Estimates from a network trained on simulations for real and hypothetical materials

With ML-DD-r2SCANH, we obtain for BaZn$_2$P$_2$ in P$\bar{3}$m1 an estimated band gap E$_g$ of 1.10 eV. With ML-HSE, we obtain for ZrTi$_2$Rh$_4$Ga$_4$ in Pm an estimated band gap E$_g$ of 0.00 eV. With ML-HSE, we obtain for Ba$_2$MgCl$_6$ in P2$_1$2$_1$2$_1$ an estimated band gap E$_g$ of 6.66 eV. Calculations on BaScGaTe$_2$Se$_2$ in Pnma with ML-HSE yield an estimated band gap E$_g$ of 1.60 eV. Calculations on GdSiF$_7$ in P2$_1$/c with ML-HSE yield an estimated band gap E$_g$ of 9.34 eV. With ML-HSE, we obtain for MoCrSi$_4$ in Pm an estimated band gap E$_g$ of 0.10 eV. Calculations on Lu$_4$In$_2$Sn$_2$Te$_2$O$_{11}$ in P1 with ML-HSE yield an estimated band gap E$_g$ of 1.61 eV. Calculations on Li6BaCd2O6 in R-3 with ML-HSE yield an estimated band gap E$_g$ of 3.92 eV. With ML-HSE, we obtain for BeSi$_3$Te$_4$S$_{12}$ in C2/m an estimated band gap E$_g$ of 1.15 eV. Calculations on AuCrW2 in Pmma with ML-HSE yield an estimated band gap E$_g$ of 0.00 eV. With ML-HSE, we obtain for Li2Pr2MoS3O16 in P321 (remark: 4f levels left out) an estimated band gap E$_g$ of 3.94 eV. With ML-HSE, we obtain for Rb3AgO2 in R-3c an estimated band gap E$_g$ of 2.91 eV.